ML-r2SCAN+rVV10 gives monoclinic S11H13ClO (P2_1, No. 4) a conduction-band effective mass of 4.4 m0.

ML-r2SCAN+rVV10 predicts that monoclinic Sr6O14 (C2/m, No. 12) has a conduction-band effective mass of 2.39 m0.

ML-r²SCAN gives trigonal Cr2Tl3NaO8 (P-3m1, No. 164) a conduction-band effective mass of 2.19 m0.

ML-r2SCAN+U+rVV10 predicts that monoclinic MnNa3F7 (Cm, No. 8) has a conduction-band effective mass of 9.8 m0.

ML-r2SCAN+U gives Na2CuMnF8 (P1) a conduction-band effective mass of 10.7 m0.

ML-r2SCAN+U gives KBa2UO5 (Immm) a conduction-band effective mass of 1.57 m0.

ML-r2SCAN+rVV10 predicts that cubic AgCsSe (F-43m, No. 216) has a conduction-band effective mass of 0.246 m0.

ML-r2SCAN+rVV10 gives monoclinic VAg3Se3O (P2_1, No. 4) a conduction-band effective mass of 4.1 m0.